These calculated values have been blurred a little, so none is exact

approximate HSE06 hybrid DFT predicts that Nb on Hf's site next to Si on Hf's site in monoclinic HfO2 (P21/c) has a pair binding energy for Nb$_{Hf}^{+}$ + Si$_{Hf}^{+}$ → (Nb$_{Hf}$-Si$_{Hf}$)$^{2+}$ (> 0 is attractive) of 0.32 eV. approximate HSE06 hybrid DFT predicts that a defect pair of a nitrogen atom occupying an oxygen lattice site and a silver atom occupying a zinc lattice site (NO–AgZn) in wurtzite ZnO (P6$_{3}$mc) (remark: the host may rearrange around N_O(+3)) has a pair binding energy for Ag$_{Zn}^{0}$ + N$_{O}^{3+}$ → (Ag$_{Zn}$-N$_{O}$)$^{3+}$ (> 0 is attractive) of 1.86 eV. approximate HSE06 hybrid DFT predicts that a defect pair of a gallium monovacancy and a beryllium atom occupying a gallium lattice site (VGa–BeGa) in CuAu-type GaInAs$_{2}$ (alloy with ordered site occupancy) (remark: Be_Ga–v_Ga(0) can rearrange into a lower defect; the host may rearrange around Be_Ga–v_Ga(0); Be_Ga–v_Ga can rearrange into a lower defect; v_Ga can rearrange into a lower defect) has a pair binding energy for neutral defects (> 0 is attractive) of -0.01 eV. approximate HSE06 hybrid DFT gives a defect pair of an oxygen atom occupying an arsenic lattice site and a magnesium atom occupying a gallium lattice site (OAs–MgGa) in zinc-blende GaAs a pair binding energy for Mg$_{Ga}^{-}$ + O$_{As}^{+}$ → (Mg$_{Ga}$-O$_{As}$)$^{0}$ (> 0 is attractive) of 1.37 eV. approximate HSE06 hybrid DFT predicts that a defect pair of an oxygen monovacancy and a zirconium atom occupying a scandium lattice site (VO–ZrSc) in bixbyite Sc$_{2}$O$_{3}$ has a pair binding energy for Fermi energy at mid-gap (> 0 is attractive) of -1.1 eV. approximate HSE06 hybrid DFT predicts that Si on Hf's site next to Si on Hf's site in HfZrO4 (Pc) (an ordered alloy) (remark: some electrons of Si_Hf–Si_Hf(-2) may be the host's own) has a pair binding energy for Si$_{Hf}^{-}$ + Si$_{Hf}^{-}$ → (Si$_{Hf}$-Si$_{Hf}$)$^{2-}$ (> 0 is attractive) of 1.14 eV. approximate HSE06 hybrid DFT gives a defect pair of a chlorine atom occupying a tellurium lattice site and a chlorine atom occupying a tellurium lattice site (ClTe–ClTe) in zinc-blende ZnTe (remark: the host may rearrange around Cl_Te–Cl_Te(0); the host may rearrange around Cl_Te(-1)) a pair binding energy for Cl$_{Te}^{-}$ + Cl$_{Te}^{+}$ → (Cl$_{Te}$-Cl$_{Te}$)$^{0}$ (> 0 is attractive) of 0.85 eV. approximate HSE06 hybrid DFT gives C on N's site next to O on N's site in wurtzite GaN (P63mc) a pair binding energy for Fermi energy at the conduction band edge (> 0 is attractive) of 0.49 eV. approximate HSE06 hybrid DFT gives a defect pair of a sulfur atom occupying an oxygen lattice site and a sulfur atom occupying an oxygen lattice site (SO–SO) in β-Ga$_{2}$O$_{3}$ a pair binding energy for S$_{O}^{0}$ + S$_{O}^{2+}$ → (S$_{O}$-S$_{O}$)$^{2+}$ (> 0 is attractive) of 1.38 eV. approximate HSE06 hybrid DFT predicts that a defect pair of a sulfur atom occupying an oxygen lattice site and a gallium atom occupying a silicon lattice site (SO–GaSi) in α-quartz SiO$_{2}$ (P3$_{2}$21) has a pair binding energy for Ga$_{Si}^{-}$ + S$_{O}^{0}$ → (Ga$_{Si}$-S$_{O}$)$^{-}$ (> 0 is attractive) of 0.9 eV. approximate HSE06 hybrid DFT predicts that a defect pair of a sodium interstitial defect and tin at a substitutional site (Na$_{i}$–Sn$_{Si}$) in diamond cubic Si has a pair binding energy for Fermi energy at the conduction band edge (> 0 is attractive) of 0.28 eV. approximate HSE06 hybrid DFT predicts that a defect pair of a calcium atom occupying an aluminum lattice site and a carbon atom occupying an oxygen lattice site (CaAl–CO) in α-Al$_{2}$O$_{3}$ (R$\bar{3}$c) (remark: the host may rearrange around C_O–Ca_Al(+3); C_O(+4) may not be converged) has a pair binding energy for C$_{O}^{4+}$ + Ca$_{Al}^{-}$ → (C$_{O}$-Ca$_{Al}$)$^{3+}$ (> 0 is attractive) of 3.2 eV. approximate HSE06 hybrid DFT predicts that a defect pair of a zinc atom occupying an indium lattice site and a tin atom occupying an indium lattice site (ZnIn–SnIn) in c-In$_{2}$O$_{3}$ has a pair binding energy for neutral defects (> 0 is attractive) of 1.95 eV. approximate HSE06 hybrid DFT predicts that a defect pair of a nitrogen atom occupying an oxygen lattice site and a calcium atom occupying an yttrium lattice site (NO–CaY) in C-type Y$_{2}$O$_{3}$ has a pair binding energy for Ca$_{Y}^{-}$ + N$_{O}^{0}$ → (Ca$_{Y}$-N$_{O}$)$^{-}$ (> 0 is attractive) of 0.05 eV. approximate HSE06 hybrid DFT predicts that a defect pair of a lanthanum monovacancy and a nitrogen atom occupying an oxygen lattice site (VLa–NO) in A-type La$_{2}$O$_{3}$ (remark: the host may rearrange around N_O(+3); N_O(+3) may not be converged; the host may rearrange around v_La(-1)) has a pair binding energy for N$_{O}^{3+}$ + V$_{La}^{-}$ → (N$_{O}$-V$_{La}$)$^{2+}$ (> 0 is attractive) of 4.61 eV. approximate HSE06 hybrid DFT gives a defect pair of a magnesium atom occupying a titanium lattice site and a gallium atom occupying a titanium lattice site (MgTi–GaTi) in rutile TiO$_{2}$ (P4$_{2}$/mnm) (remark: sensitive to the host's soft mode; the host may rearrange around Ga_Ti–Mg_Ti(+2)) a pair binding energy for Ga$_{Ti}^{+}$ + Mg$_{Ti}^{0}$ + h⁺ → (Ga$_{Ti}$-Mg$_{Ti}$)$^{2+}$ (> 0 is attractive) of 0.18 eV.